Output of a DFT surrogate (not first-principles results):

## Ra$_{4}$NiO$_{6}$ (R$\bar{3}$c, No. 167), T/K = 300
ML-r2SCAN+U results
cutoff frequency for 50% of the phonon heat transport: 37.1 1/cm

## Al$_{2}$Fe$_{5}$Co$_{5}$Re$_{2}$ (I4/mmm, No. 139)
ML-r2SCAN results
longitudinal elastic wave velocity (v$_{l}$): 5.91 km/s

## K$_{6}$NaNpHBr$_{10}$ (Imm2, No. 44)
ML-r2SCAN+rVV10 shifted to the HSE06 gap results
long-wavelength index of refraction: 1.65

## CsNi2P2 (I4/mmm)
ML-r2SCAN results
smallest principal plasma frequency: 1.00 eV